* amorphous Fe37Co45B18: ML-r²SCAN (remark: a learned potential made the glass) mass density 7.9 g cm⁻³
* Fe52Mg16Si11B21 glass: ML-r²SCAN (remark: a learned potential made the glass) mass density 5.5 g cm⁻³
* 63B2O3·20Al2O3·17La2O3 glass: ML-r2SCAN+rVV10 (remark: a learned potential made the glass) mass density 3.3 g cm⁻³
* Ge13Te83Se4 glass: ML-r2SCAN+rVV10 (remark: a learned potential made the glass) mass density 5.5 g cm⁻³
* B0.9Sc0.1O0.396N0.736 glass: ML-r2SCAN+rVV10 (remark: a learned potential made the glass) mass density 2.4 g cm⁻³
* amorphous Hf46Al31La23 oxide: ML-r2SCAN+rVV10 (remark: a learned potential made the glass) mass density 7.0 g cm⁻³
* amorphous Ni62Ti38 oxide: ML-r2SCAN+rVV10 (remark: a learned potential made the glass) mass density 4.9 g cm⁻³
* amorphous Fe oxynitride with 20% N: ML-r2SCAN+rVV10 (remark: a learned potential made the glass) mass density 5.3 g cm⁻³
* 88.4HfO2·5.3Sc2O3·6.3WO3 glass: ML-r2SCAN+rVV10 (remark: a learned potential made the glass) mass density 8.8 g cm⁻³
* 60.1ZnO·20.7GeO2·15.5WO3·3.6Ga2O3 glass: ML-r2SCAN+rVV10 (remark: a learned potential made the glass) mass density 5.6 g cm⁻³
* Ge19As18Se36S27 glass: ML-r2SCAN+rVV10 (remark: a learned potential made the glass) mass density 3.7 g cm⁻³
* amorphous Fe61H17P14B8: ML-r²SCAN (remark: a learned potential made the glass) mass density 6.6 g cm⁻³